Approximate values from a learned model.

With ML-r2SCAN+rVV10, we obtain for hexagonal BaAlO(BO3) (P-6, No. 174) a predicted band gap of 4.62 eV.

Calculations on LuB2 on SiGe(001) with ML-r2SCAN with HSE06 band edges (remark: this method failed a lab check) yield an electron barrier of 0.48 eV.

With ML-DFT-r2SCAN, we obtain for the (101) surface of HfAl (Pnma) a work function of 4.28 eV.

With ML-r2SCAN+rVV10 with HSE06 band edges, we obtain for Y(0001) on HfSiO4(101) (zircon structure) an electron barrier of 2.28 eV.

With ML-DFT-r2SCAN, we obtain for Sr and Zr on each other's sites in trigonal Sr3Zr2 (P-3m1, No. 164) (charge: 0) an energy to exchange two nearby atoms of 1.12 eV.

Calculations on the (112) face of orthorhombic HfPdSi (Pnma, No. 62) with ML-DFT-r2SCAN yield a work function of 4.39 eV.

Calculations on the (123) face of orthorhombic Sr3Cd3Au8 (Immm, No. 71) with ML-DFT-r2SCAN yield a work function of 3.58 eV.

Calculations on cubic Ra2MnPuO6 (Fm-3m, No. 225) with ML-r2SCAN+U yield a formation energy of -2.90 eV per atom.

Calculations on an indium arsenide/cadmium selenide heterostructure, (001) orientation, at the in-plane lattice constant of Zn0.25Cd0.75Se with ML-HSE06 + spin-orbit coupling (remark: this method failed a lab check) yield an electron barrier from the first layer into the second of 0.21 eV.

With ML-DFT-r2SCAN, we obtain for triclinic LaYB2O6 (P-1, No. 2) a static dielectric constant of 13.0.

Calculations on an interstitial hydrogen atom in tetragonal In2MoO6 (P4_2/mnm, No. 136) with ML-DD-RSH-CAM (remark: further charges may be stable) yield a transition level above valence band (+1/0) of 2.65 eV.

With ML-r2SCAN with hybrid band edges, we obtain for amorphous Sc0.8Hf0.2O1.6 on Si (remark: a learned potential made the glass; this method failed a lab check) an electron barrier of 1.53 eV.